Estimated by a model fitted to DFT

cubic CoGa(110)/rhombohedral GeTe(112̄0) by surrogate r²SCAN+rVV10 (remark: this method failed a lab check: work of separation) → work of separation per unit area 1.57 J/m2
cubic TmAu(100)/cubic Pt(100) by surrogate r²SCAN+rVV10 → work of separation per unit area 5.16 J/m2
hexagonal Y₅Ge₃(0001)/cubic Co(111) by surrogate r²SCAN+rVV10 → work of separation per unit area 2.93 J/m2
cubic Ti₃InN(110)/cubic Co₂FeAl(100) by surrogate r²SCAN+rVV10 → work of separation per unit area 4.57 J/m2
rhombohedral Bi(0001)/hexagonal Si₃N₄(101̄0) by surrogate r²SCAN+rVV10 (remark: this method failed a lab check: work of separation) → work of separation per unit area 0.93 J/m2
hexagonal MoN(101̄0)/cubic MgPd(100) by surrogate r²SCAN+rVV10 → work of separation per unit area 2.59 J/m2
orthorhombic PtO₂(010)/cubic PbTe(110) by surrogate r²SCAN+rVV10 → work of separation per unit area 1.77 J/m2
hexagonal Dy(101̄0)/monoclinic Nb₆C₅(111̄) by surrogate r²SCAN+rVV10 → work of separation per unit area 3.46 J/m2
cubic SrTiO₃(100)/tetragonal MnO₂(101) by surrogate r²SCAN+rVV10 → work of separation per unit area 1.37 J/m2
P-3m1 Sb2Te(0001) on R-3m Bi2Te2Se(0001) by surrogate r²SCAN+rVV10 (remark: this method failed a lab check: work of separation) → work of separation per unit area 0.36 J/m2
cubic BaF₂(110)/monoclinic PbTi₃O₇(100) by surrogate r²SCAN+rVV10 → work of separation per unit area 0.45 J/m2
C2/c Cu6Sn5(100) on I-42d CuInSe2(110) by surrogate r²SCAN+rVV10 (remark: this method failed a lab check: work of separation) → work of separation per unit area 0.89 J/m2
orthorhombic Sr₂PdO₃(101)/orthorhombic GeSe(100) by surrogate r²SCAN+rVV10 → work of separation per unit area 0.83 J/m2
monoclinic ZrTe₃(001)/trigonal BaMg₂Sb₂(0001) by surrogate r²SCAN+rVV10 (remark: this method failed a lab check: work of separation) → work of separation per unit area 0.54 J/m2
orthorhombic TaB(010)/rhombohedral SnSb₂Te₄(0001) by surrogate r²SCAN+rVV10 (remark: this method failed a lab check: work of separation) → work of separation per unit area 2.88 J/m2
Ca(001) on NaTaO₃(010) (orthorhombic perovskite type) by surrogate r²SCAN+rVV10 (remark: this method failed a lab check: a work of adhesion's change between two substrates) → interface separation energy 1.05 J/m2
Ca(001) on CeO₂(110) (fluorite type) by surrogate r²SCAN+rVV10 (remark: this method failed a lab check: a work of adhesion's change between two substrates) → interface separation energy 2.2 J/m2
cubic LuS(100)/hexagonal LaCu₂(101̄1) by surrogate r²SCAN+rVV10 → work of separation per unit area 1.35 J/m2
R-3m TlBiS2(0001) on Fm-3m Cs2PbCl6(111) by surrogate r²SCAN+rVV10 → work of separation per unit area 0.21 J/m2
tetragonal Sr₃Ti₂O₇(001)/orthorhombic Na₃AgO₂(001) by surrogate r²SCAN+rVV10 → work of separation per unit area 0.98 J/m2
Pm-3m SrZrO3(100) on I-42d MgGeP2(001) by surrogate r²SCAN+rVV10 → work of separation per unit area 1.48 J/m2
cubic LuPd(111)/cubic ThGe(100) by surrogate r²SCAN+rVV10 → work of separation per unit area 2.16 J/m2
tetragonal TaRu(101)/cubic C(110) by surrogate r²SCAN+rVV10 (remark: this method failed a lab check: work of separation) → work of separation per unit area 5.15 J/m2
monoclinic TaTe₂(201̄)/cubic Cs₂TeBr₆(111) by surrogate r²SCAN+rVV10 (remark: this method failed a lab check: work of separation) → work of separation per unit area 0.24 J/m2